{"formula": "triclinic Ge10H13BrN3O3Cr", "sg": "P-1, triclinic", "xc": "ML-r²SCAN+rVV10", "ΔEf [eV/atom]": -0.37}
{"formula": "triclinic LiTcCl5", "sg": "P-1, triclinic", "xc": "ML-r²SCAN+rVV10", "me* [m₀]": 6.0}
{"formula": "PtCoO2 (11−20)/CuAu (101) interface", "xc": "ML-r²SCAN+rVV10", "remark": "this method failed a lab check", "work of separation W_sep [J/m^2]": 2.01}
{"formula": "ScPd deposited on BeTe (110)", "xc": "ML-r²SCAN", "energy per unit interface area [J/m^2]": -0.09}
{"formula": "P4/nmm LaSF(001) on P-4m2 AlInAs2(001) [zincblende (100)], fit 3", "xc": "ML-r²SCAN+rVV10 with HSE06 band edges", "band offset VBM(LaSF) − VBM(AlInAs2) [eV]": -2.18}
{"formula": "trigonal TlSe", "sg": "P-3m1, trigonal", "case": "neutral Se vacancy, Se-rich", "xc": "ML-r²SCAN+rVV10", "E_form [eV]": 1.27}
{"formula": "tetragonal Li8N2O", "sg": "I41md, tetragonal", "case": "N vacancy", "xc": "ML-HSE", "remark": "further charges may be stable", "(0/+) CTL above the VBM [eV]": 3.01}
{"formula": "a-Zr0.41Sr0.34Ta0.16Lu0.09O1.695", "xc": "ML-r²SCAN", "remark": "a learned potential made the glass", "static k value": 17.3}
{"formula": "Li2AlSi2CN3", "sg": "P3", "case": "(10-10) surface", "xc": "ML-r²SCAN", "specific surface energy [J/m^2]": 1.99}
{"formula": "TlLi4Se3", "sg": "P4/mmm", "case": "(101) surface", "xc": "ML-r²SCAN", "WF [eV]": 4.40}
{"formula": "tetragonal Co4TaC4", "sg": "I4/m, tetragonal", "case": "(110) surface plane", "xc": "ML-r²SCAN", "WF [eV]": 4.15}
{"formula": "rhombohedral Sr2RhSi", "sg": "R3m, rhombohedral", "case": "(0001) surface plane", "xc": "ML-r²SCAN+rVV10", "specific surface energy [J/m^2]": 0.39}
{"formula": "trigonal BaLa2Mn3O9", "sg": "P-3c1, trigonal", "xc": "ML-r²SCAN+U", "ΔEf [eV/atom]": -2.86}
{"formula": "a-Al19C55H26 (2.037 g/cm3)", "xc": "ML-r²SCAN", "remark": "a learned potential made the glass", "static k value": 9.9}
{"formula": "hexagonal Ca(BF4)3", "sg": "P63/m, hexagonal", "xc": "ML-r²SCAN", "ΔEf [eV/atom]": -3.07}
{"formula": "a-As33Bi5P26Se36", "xc": "ML-r²SCAN+rVV10", "remark": "a learned potential made the glass", "formation energy per atom [eV/atom]": 0.03}
{"formula": "Sc3Hf2N5", "sg": "I4/mmm", "xc": "ML-r²SCAN", "bulk resistivity at room temperature [μΩ·cm]": 13.2}
{"formula": "orthorhombic CaNiO2", "sg": "C2221, orthorhombic", "xc": "ML-r²SCAN+U", "me* [m₀]": 2.43}
{"formula": "rhombohedral BaLaAlInGa2Pd4", "sg": "R3m, rhombohedral", "xc": "ML-r²SCAN", "B0 [GPa]": 71}
{"formula": "tetragonal ScIn3", "sg": "P42/mnm, tetragonal", "xc": "ML-GGA-PBEsol", "bulk resistivity at room temperature [μΩ·cm]": 21.4}
{"formula": "monoclinic MnP4O12", "sg": "P21/c, monoclinic", "xc": "ML-HSE", "estimated VBM–CBM gap [eV]": 2.91}
{"formula": "a-Ge22Se43Te35", "xc": "ML-r²SCAN+rVV10", "remark": "a learned potential made the glass", "mass density [g cm⁻³]": 4.76}
{"formula": "trigonal GaAlN2", "sg": "P3m1, trigonal", "case": "N diffusion via vacancies, ion charge: -3, path: the easiest", "xc": "ML-HSE06 on a learned potential's paths", "migration energy barrier [eV]": 2.93}
{"formula": "orthorhombic NaLi2In3Se3Te3", "sg": "I212121, orthorhombic", "xc": "ML-r²SCAN+rVV10", "ΔEf [eV/atom]": -0.86}